V<sub>3</sub>S(110) grown on CuAlTe<sub>2</sub>(110); ML-r2SCAN+rVV10 (remark: this method failed a lab check); work of separation: 1.47 J/m²
tetragonal HfMg<sub>8</sub>Zr<sub>7</sub>N<sub>16</sub> in P4/m; ML-HSE06 hybrid DFT; estimated band gap: 1.73 eV
CuZn(110) on VC(110) (rock salt structure); ML-r2SCAN+rVV10 (remark: this method failed a lab check); work of separation: 3.42 J/m²
amorphous Al<sub>0.66</sub>Mg<sub>0.18</sub>Si<sub>0.08</sub>Ti<sub>0.08</sub>O<sub>1.49</sub>; an ML model of a learned potential; density: 2.90 g/cm³
Cd(0001)/Ca-terminated CaZrO<sub>3</sub>(010); ML-r2SCAN+rVV10 (remark: this method failed a lab check); work of separation: 0.68 J/m²
CuAu(101)/Zr-terminated SrZrO<sub>3</sub>(101); ML-r2SCAN+rVV10 with HSE06 band edges; electron barrier: 2.29 eV
monoclinic VFe<sub>2</sub>Pt<sub>8</sub> in C2/m, (100) facet; ML-RPBE; adsorption energy of N by RPBE: 0.16 eV
amorphous Si<sub>0.59</sub>Ba<sub>0.25</sub>P<sub>0.09</sub>Na<sub>0.07</sub>O<sub>1.69</sub>; ML-r2SCAN meta-GGA (remark: a learned potential made the glass); static dielectric constant: 7.27
orthorhombic Sc<sub>2</sub>Zn<sub>3</sub>NiTe<sub>6</sub>Pt<sub>21</sub> in Cmc2<sub>1</sub>; ML-r2SCAN meta-GGA; bulk modulus: 144 GPa
hexagonal SnC in P6<sub>3</sub>mc, strontium at the tin position; ML-DD-RSH-CAM (remark: further charges may be stable); transition level above valence band (0/-1): 0.48 eV
amorphous Ga<sub>49</sub>Ge<sub>32</sub>In<sub>19</sub>; ML-r2SCAN+rVV10 (remark: a learned potential made the glass); density: 5.92 g/cm³
orthorhombic AgAlTeSe in I2<sub>1</sub>2<sub>1</sub>2<sub>1</sub>, iodine at the selenium position; an ML model of the study of a defect (r2SCAN+rVV10, against HSE06's band edges, with one trapped carrier's self-interaction removed) (remark: further charges may be stable); defect's formation energy in mid-gap, under the growth that favours it: 1.23 eV
monoclinic BiAsO<sub>4</sub> in P2<sub>1</sub>/c, vanadium at the bismuth position; ML-r2SCAN with HSE06 band edges (remark: further charges may be stable); transition level above valence band (+1/0): 1.90 eV
amorphous Ge<sub>16</sub>P<sub>39</sub>Se<sub>20</sub>Te<sub>25</sub>; ML-r2SCAN+rVV10 (remark: a learned potential made the glass); Young's modulus: 22.7 GPa
tetragonal LaSb<sub>3</sub>Te<sub>4</sub>Se<sub>12</sub> in P4/mmm; ML-r2SCAN meta-GGA (remark: without LO-TO splitting); highest zone-center phonon: 218 cm⁻¹
tetragonal Be<sub>5</sub>PdTe<sub>6</sub> in P4<sub>2</sub>/mmc, at 300 K; ML-r2SCAN meta-GGA; isotopically pure lattice thermal conductivity: 29.9 W/(m K)